A fitted model's guesses for known or invented materials (not simulated directly).

monoclinic CeO4Ti (P2/c, No. 13), point defect H_{Ti}, in the growth environment that most promotes this defect by ML-r²SCAN with HSE06 band edges (remark: further charges may be stable) -> formation energy (E_F = E_g/2) 1.83 eV
monoclinic Ag7Ga8LiO16 (C2/m, No. 12), point defect O_{i}, in the growth environment that most promotes this defect by ML-r²SCAN with HSE06 band edges (remark: further charges may be stable) -> formation energy (E_F = E_g/2) 2.23 eV
orthorhombic B2BaF8 (Fddd, No. 70), point defect Pd_{B}, in the growth environment that most promotes this defect by ML-r²SCAN with HSE06 band edges (remark: further charges may be stable) -> formation energy (E_F = E_g/2) 1.49 eV
KNdTi2V4Mo2O22 (P-1), Sr on Nd's site by an ML model of the study of a defect (r²SCAN, against HSE06's band edges) (remark: further charges may be stable) -> ΔH_f of the defect at E_F = E_VBM + E_g/2 in its most favorable growth limit 1.07 eV
Li3Zn2SbO6 (C2/m), Zn on Li's site, in the growth that favours it most by ML-r²SCAN with HSE06 band edges (remark: further charges may be stable) -> formation energy (E_F = E_g/2) 0.03 eV
La3TaO7 (Cmcm), Fe on Ta's site by an ML model of the study of a defect (r²SCAN, against HSE06's band edges) (remark: further charges may be stable) -> ΔH_f of the defect at E_F = E_VBM + E_g/2 in its most favorable growth limit -0.27 eV
monoclinic CdCu2GeSe2Te2 (C2, No. 5), point defect Al_{i} by an ML model of the study of a defect (r²SCAN+rVV10, against HSE06's band edges) (remark: further charges may be stable) -> ΔH_f of the defect at E_F = E_VBM + E_g/2 in its most favorable growth limit 3.00 eV
LiAgGa2O4 (Pc), Zn on Ga's site by an ML model of the study of a defect (r²SCAN, against HSE06's band edges, with one trapped carrier's self-interaction removed) (remark: further charges may be stable) -> ΔH_f of the defect at E_F = E_VBM + E_g/2 in its most favorable growth limit 0.95 eV
rhombohedral BCl2KO3Zn2 (R32, No. 155), point defect Li_{Zn}, in the growth environment that most promotes this defect by ML-r²SCAN with HSE06 band edges (remark: further charges may be stable) -> formation energy (E_F = E_g/2) 0.54 eV
tetragonal FeO4Sb (P-421m, No. 113), point defect C_{Sb}, in the growth environment that most promotes this defect by ML-r²SCAN with HSE06 band edges (remark: further charges may be stable) -> formation energy (E_F = E_g/2) 3.55 eV
P-phase Cu2MoS4, point defect F_{S}, in the growth environment that most promotes this defect by ML-r²SCAN+rVV10 with HSE06 band edges (remark: further charges may be stable) -> formation energy (E_F = E_g/2) 1.49 eV
Be5Sn2Sb6 (Pbam), interstitial Sb, in the growth that favours it most by ML-r²SCAN+rVV10 with HSE06 band edges (remark: further charges may be stable) -> formation energy (E_F = E_g/2) 2.91 eV
tetragonal B18Ba6Ni2O44Sr9 (P4/n, No. 85), point defect Dy_{Sr}, in the growth environment that most promotes this defect by ML-r²SCAN with HSE06 band edges (remark: further charges may be stable) -> formation energy (E_F = E_g/2) 0.29 eV
trigonal Cu2Li4Te3 (P-3m1, No. 164), point defect Pd_{i} by an ML model of the study of a defect (r²SCAN+rVV10, against HSE06's band edges) (remark: further charges may be stable) -> ΔH_f of the defect at E_F = E_VBM + E_g/2 in its most favorable growth limit 1.23 eV
trigonal GeInO3 (P-31m, No. 162), point defect N_{O}, in the growth environment that most promotes this defect by ML-r²SCAN with HSE06 band edges (remark: further charges may be stable) -> formation energy (E_F = E_g/2) 2.90 eV
La5O2NS4 (C2/m), S vacancy, in the growth that favours it most by ML-r²SCAN with HSE06 band edges (remark: further charges may be stable) -> formation energy (E_F = E_g/2) -0.16 eV